Surrogate-model predictions

{"formula": "monoclinic Ga2O3", "case": "Si-I pair (Si_Ga–I_O)", "xc": "estimated HSE", "complex binding energy (positive if bound) for I_O^••• + Si_Ga^• -> (I_O-Si_Ga)^•••• [eV]": -1.33}
{"formula": "beta-Si3N4", "sg": "P6_3/m", "case": "Mg-Fe pair (Mg_Si–Fe_Si)", "xc": "estimated HSE", "complex binding energy (positive if bound) for Fermi level at the valence band maximum [eV]": 0.9}
{"formula": "zinc-blende GaAs", "case": "Zr-Te pair (Zr_Ga–Te_As)", "xc": "ML-estimated HSE", "complex binding energy (positive if bound) for neutral defects [eV]": -0.04}
{"formula": "θ-Al2O3", "sg": "C2/m", "case": "Si-Si pair (Si_Al–Si_Al)", "xc": "ML-predicted HSE", "complex binding energy (positive if bound) for Fermi level at the valence band maximum [eV]": -0.5}
{"formula": "diamond cubic Si", "sg": "Fd-3m", "case": "complex of vanadium in an interstitial position and Li in an interstitial position", "xc": "ML-predicted HSE", "complex binding energy (positive if bound) for Li_i^• + vanadium_i^× + e⁻ -> (Li_i-vanadium_i)^× [eV]": 0.65}
{"formula": "zinc-blende CdTe", "sg": "F-43m", "case": "As on Cd's site next to In on Cd's site", "xc": "ML-HSE", "complex binding energy (positive if bound) for As_Cd′ + In_Cd^• -> (As_Cd-In_Cd)^× [eV]": 0.44}
{"formula": "2H-MoS2", "case": "O-Mg pair (O_S–Mg_Mo)", "xc": "ML-HSE", "complex binding energy (positive if bound) for Mg_Mo′ + O_S^× -> (Mg_Mo-O_S)′ [eV]": 0.74}
{"formula": "diamond-cubic Ge", "sg": "Fd-3m", "case": "complex of a substitutional vanadium atom and a substitutional C atom", "xc": "ML-HSE", "complex binding energy (positive if bound) for C_Ge^× + vanadium_Ge′ -> (C_Ge-vanadium_Ge)′ [eV]": 0.47}
{"formula": "InGaZnO4", "sg": "P2/m", "case": "Mg on Ga's site next to P on Zn's site, an ordered alloy", "xc": "surrogate HSE", "complex binding energy (positive if bound) for Mg_Ga′ + P_Zn^••• -> (Mg_Ga-P_Zn)^•• [eV]": 1.14}
{"formula": "cubic In2O3", "case": "B-Al pair (B_In–Al_In)", "xc": "ML-predicted HSE", "complex binding energy (positive if bound) for Al_In^• + B_In^• -> (Al_In-B_In)^•• [eV]": 0.27}
{"formula": "wurtzite AlN", "sg": "P63mc", "case": "vacancy of N next to interstitial Ni", "xc": "ML-predicted HSE", "complex binding energy (positive if bound) for Fermi level at the conduction band minimum [eV]": 2.17}
{"formula": "zinc-blende GaP", "sg": "F-43m", "case": "Fe on Ga's site next to interstitial N", "xc": "ML-estimated HSE", "complex binding energy (positive if bound) for neutral defects [eV]": 0.79}
{"formula": "zircon-type ZrSiO4", "case": "K-W pair (K_i–W_Si)", "xc": "ML-estimated HSE", "complex binding energy (positive if bound) for W_Si^× + K_i′ -> (W_Si-K_i)′ [eV]": 1.45}
{"formula": "α-quartz SiO2", "sg": "P3_221", "case": "vacancy-Cd pair (Va_O–Cd_Si)", "xc": "ML-HSE", "complex binding energy (positive if bound) for neutral defects [eV]": 5.87}
{"formula": "argutite (GeO2)", "case": "Sr-Ga pair (Sr_Ge–Ga_Ge)", "xc": "ML-estimated HSE", "complex binding energy (positive if bound) for Ga_Ge′ + Sr_Ge^• -> (Ga_Ge-Sr_Ge)^× [eV]": 0.82}
{"formula": "4H-SiC", "case": "Cl-Ti pair (Cl_i–Ti_Si)", "xc": "estimated HSE", "complex binding energy (positive if bound) for Fermi level at the conduction band minimum [eV]": 0.74}